Rough figures, taken from calculations and perturbed at random.

For TiC/6H-SiC(0001) (remark: this method failed its lab check), approximate r²SCAN with HSE06 band edges gives the electron barrier as about 0.89 eV.
The valence offset (film less substrate) obtained with approximate r²SCAN+rVV10 with HSE06 band edges for a film of NaN₃(01-12) on La₄Ti₃O₁₂(10-14) is 0.2 eV.
The value we adopt for the approximate r2SCAN binding energy (positive if they attract) (F_O(0) + Sn_Si(0) → F_O–Sn_Si(0)) of a F_O-Sn_Si pair in quartz (silicon(IV) oxide) (P3₂21, #154) (remark: the host may rearrange around F_O(0)) is 2.37 eV.
Using approximate r2SCAN, we find that the binding energy (positive if they attract) (O_N(-1) + O_N(+1) → O_N–O_N(0)) for an O_N-O_N pair in beta-trisilicon tetranitride (remark: the host may rearrange around O_N(-1)) is 0.91 eV.
Within the approximate r2SCAN approximation, the free energy of segregation to grain boundaries for Ni in Ti at 550 K takes the value about -0.8 eV.
The approximate HSE06 functional places the metastable transition level below conduction band (-1/-2) for Al on Hf's site next to Si on Hf's site in HfO2 (Pca21) at 0.6 eV.
For a F_O-v_N pair in sinoite (disilicon dinitride oxide) (remark: F_O–v_N(0) can rearrange into a lower defect; F_O–v_N can rearrange into a lower defect), we find the approximate PBE0 metastable transition level above valence band (+1/0) to be 2.31 eV.
